Crystal	Space group	Functional	Elastic constant C33 [GPa]
SrOsCuGa	R3m, #160	ML-r²SCAN	108
Sc3Mn2Zn15Fe	P-62m, #189	ML-r²SCAN	143
W3Bi5	Pmm2	ML-r²SCAN	74
CaCo5Si3	P4/nmm, #129	ML-r²SCAN	188